ML estimates for real and hypothetical materials.

ML-r2SCAN run on Ga4Ir3MgSr2 (space group P-4m2, tetragonal) finished: interband ε2 (1 eV) = 38.7
ML-r2SCAN run on AlCuOTe (space group P4/nmm, tetragonal) finished: interband ε2 (1 eV) = 7.3
ML-r2SCAN+rVV10 run on titanium(IV) telluride (space group P6_3mc, hexagonal) finished: interband ε2 (1 eV) = 22.7
ML-r2SCAN run on Sn3Zn4Ba2Ge (space group P-4m2, tetragonal) finished: interband ε2 (1 eV) = 13.6
ML-r2SCAN run on AuPt4C3 (space group P6_3/mmc, hexagonal) finished: interband ε2 (1 eV) = 27.5
ML-r2SCAN run on CuY2Si (space group P2_1/m, monoclinic) finished: interband ε2 (1 eV) = 26.7
ML-r2SCAN run on Ba3Pd3In2Ni (space group Amm2) finished: interband ε2 (1 eV) = 27.2
ML-r2SCAN run on Rh6Ir8NiCr4Al (space group C2/m, monoclinic) finished: interband ε2 (1 eV) = 77
ML-r2SCAN run on Sm5Zr3Po6Ir3 (space group P4/ncc, tetragonal) finished: interband ε2 (1 eV) = 13.5
ML-r2SCAN run on Ga4AuPt3Sr2 (space group P-4m2, tetragonal) finished: interband ε2 (1 eV) = 38.6
ML-r2SCAN run on Sn3AuRh (space group R3m, rhombohedral) finished: interband ε2 (1 eV) = 29.9
ML-r2SCAN run on CsYIr4Si4 (space group P4/mmm) finished: interband ε2 (1 eV) = 16.1
ML-r2SCAN run on PdCeSi2 (space group Cmcm, orthorhombic) finished: interband ε2 (1 eV) = 32.0
ML-r2SCAN run on Co2Cu2Ni2SbIr (space group P4mm) finished: interband ε2 (1 eV) = 45.1
ML-r2SCAN+rVV10 run on Nb2Se3 (space group P3m1) finished: interband ε2 (1 eV) = 13.0
ML-r2SCAN run on Ga3ZnZr2 (space group P3m1, trigonal) finished: interband ε2 (1 eV) = 26.2